KSe [R3m], S on Se's site | ML-DD-RSH-CAM (remark: further charges may be stable) | transition level above valence band (0/-1): 2.6 eV
Mg2InPN4 [Pmn21], Ni on Mg's site | ML-hybrid DFT (HSE06) (remark: further charges may be stable) | transition level above valence band (+1/0): 0.6 eV